Task: estimate the ML-r2SCAN+rVV10 with HSE06 band edges result for Fm-3m Rb2O(110) on R3m BaTiO3(11-20).
Answer: Ev(film) - Ev(substrate) 2.17 eV

Q: What does ML-r2SCAN+rVV10 with HSE06 band edges give for P63/mmc YCuO2(10-10) on Fm-3m CaSe(100)?
A: The Ev(film) - Ev(substrate) is -0.92 eV.

Q: What does ML-r2SCAN+rVV10 with HSE06 band edges give for CaZrO3(100) grown on GeSe(001)?
A: The Ev(film) - Ev(substrate) is -3.08 eV.

Task: estimate the ML-r2SCAN+rVV10 with HSE06 band edges result for cubic C(110) grown on BaSnO3(100).
Answer: Ev(film) - Ev(substrate) 1.22 eV

Task: estimate the ML-r2SCAN+rVV10 with HSE06 band edges result for Ca2AsI(10-14) grown on SnTe(100).
Answer: Ev(film) - Ev(substrate) -0.98 eV

Task: estimate the ML-r2SCAN+rVV10 with HSE06 band edges result for cubic C(100) grown on GdAlO3(100) (remark: 4f levels left out).
Answer: Ev(film) - Ev(substrate) 3.01 eV

Task: estimate the ML-r2SCAN+rVV10 with HSE06 band edges result for Ba3V2O8(0001) grown on Ge(111).
Answer: Ev(film) - Ev(substrate) -1.61 eV

Q: What does ML-r2SCAN+rVV10 with HSE06 band edges give for Ba2BiSbO6(11-20) grown on CuGaS2(110), lattice match 2?
A: The Ev(film) - Ev(substrate) is -0.92 eV.

Q: What does ML-r2SCAN+rVV10 with HSE06 band edges give for P-3m1 MgI2(0001) on Cmcm Ta3N5(001), fit 2?
A: The Ev(film) - Ev(substrate) is -1.91 eV.

Task: estimate the ML-r2SCAN+rVV10 with HSE06 band edges result for BiScO3(010) grown on InP(110).
Answer: Ev(film) - Ev(substrate) -1.77 eV

Q: What does ML-r2SCAN+rVV10 with HSE06 band edges give for I4/mmm Ba2ZrS4(001) on P43212 Cu2S(101)?
A: The Ev(film) - Ev(substrate) is -0.79 eV.

Q: What does ML-r2SCAN+rVV10 with HSE06 band edges give for HfSe3(10-1) grown on Si(100)?
A: The Ev(film) - Ev(substrate) is 0.33 eV.

Task: estimate the ML-r2SCAN+rVV10 with HSE06 band edges result for F-43m InAs(110) on P-3m1 SnSe2(0001).
Answer: Ev(film) - Ev(substrate) 0.88 eV

Task: estimate the ML-r2SCAN+rVV10 with HSE06 band edges result for BaCu2S2(001) grown on Zr2N2S(0001).
Answer: Ev(film) - Ev(substrate) 0.67 eV

Q: What does ML-r2SCAN+rVV10 with HSE06 band edges give for InP(110) grown on GaP(110)?
A: The Ev(film) - Ev(substrate) is -0.04 eV.

Task: estimate the ML-r2SCAN+rVV10 with HSE06 band edges result for AuBr(001) grown on LaBr3(10-11).
Answer: Ev(film) - Ev(substrate) 1.67 eV

Q: What does ML-r2SCAN+rVV10 with HSE06 band edges give for AgInO2(01-12) grown on hexagonal CdS(0001)B, lattice match 2?
A: The Ev(film) - Ev(substrate) is 0.14 eV.

Task: estimate the ML-r2SCAN+rVV10 with HSE06 band edges result for Ge(111) grown on BaSnO3(110).
Answer: Ev(film) - Ev(substrate) 3.01 eV

Q: What does ML-r2SCAN+rVV10 with HSE06 band edges give for SiSe2(100) grown on Sb2TeSe2(0001)?
A: The Ev(film) - Ev(substrate) is -1.25 eV.

Task: estimate the ML-r2SCAN+rVV10 with HSE06 band edges result for LiI(100) grown on MgGeP2(110).
Answer: Ev(film) - Ev(substrate) -1.06 eV

Q: What does ML-r2SCAN+rVV10 with HSE06 band edges give for NaF(100) grown on InGaAs2(100) [zincblende (110)]?
A: The Ev(film) - Ev(substrate) is -5.06 eV.

Q: What does ML-r2SCAN+rVV10 with HSE06 band edges give for I4/mmm K2MgH4(001) on P4/nmm PbBrF(001)?
A: The Ev(film) - Ev(substrate) is 2.90 eV.

Q: What does ML-r2SCAN+rVV10 with HSE06 band edges give for LiI(100) grown on ScAl3N4(010) [wurtzite (11-20)]?
A: The Ev(film) - Ev(substrate) is 0.11 eV.

Task: estimate the ML-r2SCAN+rVV10 with HSE06 band edges result for Fm-3m AgBr(100) on Ibam Ba2ZnSb2(010).
Answer: Ev(film) - Ev(substrate) -1.43 eV

Q: What does ML-r2SCAN+rVV10 with HSE06 band edges give for Cr2O3(0001) grown on Ta3N5(001)?
A: The Ev(film) - Ev(substrate) is -1.01 eV.

Task: estimate the ML-r2SCAN+rVV10 with HSE06 band edges result for DyCl3(010) grown on CuInS2(110) (remark: 4f levels left out).
Answer: Ev(film) - Ev(substrate) -2.73 eV

Task: estimate the ML-r2SCAN+rVV10 with HSE06 band edges result for InSb(111)A grown on La4Ti3O12(0001).
Answer: Ev(film) - Ev(substrate) 3.66 eV

Q: What does ML-r2SCAN+rVV10 with HSE06 band edges give for rhombohedral Al2O3(0001) grown on GdScO3(110) (remark: 4f levels left out)?
A: The Ev(film) - Ev(substrate) is -0.79 eV.

Q: What does ML-r2SCAN+rVV10 with HSE06 band edges give for Imma Zn2SnO4(001) [spinel (100)] on Pnnm In4Se3(010)?
A: The Ev(film) - Ev(substrate) is -2.42 eV.

Q: What does ML-r2SCAN+rVV10 with HSE06 band edges give for Sb2Se3(100) grown on In2Ge2O7(110), lattice match 2?
A: The Ev(film) - Ev(substrate) is 2.70 eV.

Q: What does ML-r2SCAN+rVV10 with HSE06 band edges give for SnS2(0001) grown on MgO(100)?
A: The Ev(film) - Ev(substrate) is -0.69 eV.

Task: estimate the ML-r2SCAN+rVV10 with HSE06 band edges result for K2HgO2(001) grown on GaAs(110), lattice match 2.
Answer: Ev(film) - Ev(substrate) 0.51 eV